Estimates, from a fitted model

# ML-estimated thermal conductivity [W/(m K)]; ML-estimated highest optical phonon frequency [wavenumbers]; ML-estimated nanoindentation hardness [GPa]
LiNdTe2, 1.37 214 1.57
Bi1 Br2 Cu1 S1, 0.73 284 0.91
Cl1 Re3 Te4, 1.30 301 2.23
Bi2 Cd1 Sr1, 15.3 129 0.94
BP0.98Sb0.02, 216 811 27.2
Se4 Si1 Zn2, 2.28 419 3.11
Nb4 S4 Si1, 3.45 479 7.0
CsI0.3Br0.7, 0.78 82.5 0.188
SrKSb, 1.45 148 1.51
GdCu3S3.85P0.15, 1.32 397 2.58
Mg1 O16 Se1 W3 Yb2, 2.69 1024 7.0
Ba0.32Ni0.68MoO4, 2.76 948 5.6
F3 K1 Sr1, 3.16 340 0.79
Ga0.61In0.39As, 8.7 261 5.1
Mg2Ge0.1Si0.9, 4.71 286 5.3
Cs1 Sb1 Tb1, 1.67 166 1.67